These calculated values have been blurred a little, so none is exact

Within approximate HSE06, Sr on the Hf sublattice as a nearest neighbour of C at a site normally held by O in Hf0.5Zr0.5O2 in hafnia's polar orthorhombic form, with Hf and Zr in alternate (001) planes is found to have a binding energy for C_O(+1) + Sr_Hf(-2) → C_O–Sr_Hf(-1) of 1.08 eV.
Pd on interstitial sites [0] in HfO2 (polar orthorhombic) was studied in approximate r2SCAN, where its rate-limiting migration barrier (along [0 0 1]) equals 0.71 eV.
Within approximate HSE06, the nearest-neighbour pair of Cu substituting for Ga and S at a site normally held by As in zinc-blende GaAs (F-43m) is found to have an association energy for Cu_Ga(-1) + S_As(+1) → Cu_Ga–S_As(0) of 0.2 eV.
The first-neighbour pair formed by a single Cl atom replacing O and the Ca-on-Zr substitution in monoclinic ZrO2 was studied in approximate HSE06, where its -1/-2 level relative to the VBM equals 5.03 eV.
The C_Si-Ga_Si complex in diamond cubic Si (Fd-3m) was studied in approximate HSE06, where its binding energy of the neutral pair equals 0.68 eV.
Within approximate HSE06, the Ge_Si-O_i pair in α-quartz SiO2 is found to have an energy gain upon Ge_Si(0) + O_i(0) → Ge_Si–O_i(0) of 0.12 eV.
Interstitial O next to substitutional Si on the Al site in alpha-Al2O3 (R-3c) was studied in approximate HSE06, where its ε(-1/-3) − E_V equals 7.23 eV.
The nearest-neighbour pair of substitutional P on the Si site and one N atom in an interstitial position in 4H-SiC was studied in approximate HSE06 (remark: N_i can rearrange into a lower defect), where its binding energy (positive if they attract) (P_Si(+1) + N_i(+1) → P_Si–N_i(+2)) equals -0.65 eV.
The C_Ga-V_N pair in hexagonal GaN was studied in approximate HSE06 (remark: C_Ga–v_N can rearrange into a lower defect), where its position of the +2/+1 level above the VBM equals 2.01 eV.
Within approximate HSE06, In on Ga's site next to Mg on Ga's site in monoclinic Ga2O3 is found to have a binding energy (positive if they attract) (In_Ga(0) + Mg_Ga(-1) → In_Ga–Mg_Ga(-1)) of 0.47 eV.
A complex of Al at an In site and C substituting for O in bixbyite In2O3 (Ia-3) was studied in approximate HSE06, where its energy gain upon Al_In(0) + C_O(+2) → Al_In–C_O(+2) equals 0.99 eV.